Machine-learning estimates for known or invented materials (not calculations)

Formula & Symmetry & Case & Functional & Remark & Result \\
\hline
Mo & Im-3m & dilute Al solute & ML-r²SCAN & - & E_sol relative to the pure solute element -0.7 eV \\
AlSb/AlxGa1−xSb (x = 0.4375) (substrate: InP(001)) & - & - & ML-HSE06 + spin-orbit coupling & this method failed a lab check & valence band discontinuity ΔEv (positive if higher in AlSb) -0.3 eV \\
orthorhombic Mg2SiO4(100) on hexagonal InGaO3(0001) & - & - & ML-r²SCAN+rVV10 with HSE06 band edges & - & valence band discontinuity ΔEv (positive if higher in Mg2SiO4) 0.2 eV \\
BeZnS2 & P31m & - & ML-r²SCAN+rVV10 & - & directionally averaged lattice thermal conductivity κl at room temperature for a monoisotopic composition (Peierls–Boltzmann equation, r2SCAN) 28 W/mK \\
Ti3Lu on a-Al2O3 & - & - & ML-r²SCAN & a learned potential made the glass; this method failed a lab check & effective work function 3.5 eV \\
MgRbPO4 & Imm2 & - & ML-r²SCAN & - & static dielectric constant ε0 5.8 \\
trigonal AgScSe2(10-14) on orthorhombic LiB3O5(210), lattice match 2 & - & - & ML-r²SCAN+rVV10 with HSE06 band edges & - & valence band discontinuity ΔEv (positive if higher in AgScSe2) 4.2 eV \\
Pt8Au2Si & Immm & - & ML-r²SCAN & - & plasma energy ħω_p 4.4 eV \\